ML-RPBE predicts that the (001) surface of Ti2GeSe3 (space group Cm, No. 8) has a RPBE adsorption energy of CO of -0.4 eV. ML-r²SCAN+rVV10 with HSE06 band edges gives the ZrN(100)/Cd2GeAs4(001) contact, lattice match 3 (remark: this method failed a lab check) a Schottky barrier Φn of 0.6 eV. ML-r2SCAN gives WIr3 on ZnTe(110) a specific interface energy γi of 1.7 J/m2. ML-r²SCAN+rVV10 predicts that MnPt(001)/Cu2ZnGeTe4(001) (remark: this method failed a lab check) has a separation work of 2.2 J/m2.